{"formula": "RbNbO(OH)4", "sg": "P-1, #2", "xc": "ML-r²SCAN shifted to the HSE06 gap", "predicted optical absorption onset relative to E_g [eV]": 0.066}
{"formula": "ZnSc2S4", "sg": "Fd-3m", "xc": "ML-r²SCAN shifted to the HSE06 gap", "predicted optical absorption onset relative to E_g [eV]": 0.739}
{"formula": "InRhSe3", "sg": "C2/m, #12", "xc": "ML-r²SCAN shifted to the HSE06 gap", "predicted optical absorption onset relative to E_g [eV]": 0.407}
{"formula": "Sr2MgO2Br2", "sg": "C2/m, #12", "xc": "ML-r²SCAN shifted to the HSE06 gap", "predicted optical absorption onset relative to E_g [eV]": 0.159}
{"formula": "Na3Pr2IrCl12", "sg": "R-3, #148", "xc": "ML-r²SCAN+U+rVV10 shifted to the HSE06 gap", "remark": "4f levels left out", "predicted optical absorption onset relative to E_g [eV]": 0.104}
{"formula": "ZnAlAsS", "sg": "R3m, #160", "xc": "ML-r²SCAN shifted to the HSE06 gap", "predicted optical absorption onset relative to E_g [eV]": 0.313}
{"formula": "CsPdH", "sg": "C2", "xc": "ML-r²SCAN shifted to the HSE06 gap", "predicted optical absorption onset relative to E_g [eV]": 0.157}
{"formula": "TeOF2", "sg": "Pnna, #52", "xc": "ML-r²SCAN+rVV10 shifted to the HSE06 gap", "predicted optical absorption onset relative to E_g [eV]": 0.169}
{"formula": "ScOI", "sg": "P4/nmm, #129", "xc": "ML-r²SCAN+rVV10 shifted to the HSE06 gap", "predicted optical absorption onset relative to E_g [eV]": 0.620}
{"formula": "Pb3Lu2Sn3S12", "sg": "Pc, #7", "xc": "ML-r²SCAN shifted to the HSE06 gap", "predicted optical absorption onset relative to E_g [eV]": 0.415}
{"formula": "CsKMnH6O6", "sg": "C2/m", "xc": "ML-r²SCAN+U shifted to the HSE06 gap", "predicted optical absorption onset relative to E_g [eV]": 0.103}
{"formula": "Mg2CrSnO6", "sg": "P4/mmm, #123", "xc": "ML-r²SCAN+U shifted to the HSE06 gap", "predicted optical absorption onset relative to E_g [eV]": 0.228}
{"formula": "RbAg5F6", "sg": "C2/m, #12", "xc": "ML-r²SCAN shifted to the HSE06 gap", "predicted optical absorption onset relative to E_g [eV]": 0.851}
{"formula": "KBe2InF8", "sg": "C2/m, #12", "xc": "ML-r²SCAN shifted to the HSE06 gap", "predicted optical absorption onset relative to E_g [eV]": 0.301}
{"formula": "Rb2AcBr8", "sg": "C2/m, #12", "xc": "ML-r²SCAN+rVV10 shifted to the HSE06 gap", "predicted optical absorption onset relative to E_g [eV]": 0.122}
{"formula": "TlCo3S6", "sg": "C2/m, #12", "xc": "ML-r²SCAN+U shifted to the HSE06 gap", "predicted optical absorption onset relative to E_g [eV]": 0.395}